Compound & Symmetry & Functional & Largest shear thickness coupling k2 [%] \\
\hline
BaSc2F8 & C2 & ML-DFT (r2SCAN) & 9.8 \\
Sr2InBO5 & F-43m & ML-DFT (r2SCAN) & 6.4 \\
B3AsSe3 & Pmn21 & ML-DFT (r2SCAN) & 1.2 \\
NiBaSeO$_6$ & P312 & ML-r²SCAN+U & 2.0 \\
cubic sodium tetrathiophosphate & - & ML-DFT (r2SCAN) & 33.0 \\
LuInMg$_3$O$_6$ & R3m & ML-DFT (r2SCAN) & 1.2 \\
MgIn2SnO6 & R3 & ML-DFT (r2SCAN) & 1.2 \\
MoSF$_4$ & I4 & ML-r²SCAN+rVV10 and r²SCAN & 7.0 \\
Bi2GeO4 & Ama2 & ML-DFT (r2SCAN) & 23.0 \\
ReZrO$_4$ & I4$_1$md & ML-PBEsol+U & 0.5 \\
SrSnN2 & I-42d & ML-DFT (r2SCAN) & 36.9 \\
ordered InS$_{0.5}$Se$_{0.5}$ & P-6m2 & ML-r²SCAN+rVV10 and r²SCAN & 0.0 \\
ordered ZrPtGa$_{0.5}$Al$_{0.5}$ & I-42d & ML-DFT (r2SCAN) & 0.3 \\
Mo$_2$Mg$_7$HfN$_{10}$ & Pna2$_1$ & ML-DFT (r2SCAN) & 11.0 \\
Zr$_3$TiBaO$_9$ & P-6c2 & ML-DFT (r2SCAN) & 0.3 \\
ordered K$_{4.5}$Rb$_{1.5}$Cd$_{0.75}$Hg$_{0.25}$O$_4$ & R3m & ML-DFT (r2SCAN) & 0.8 \\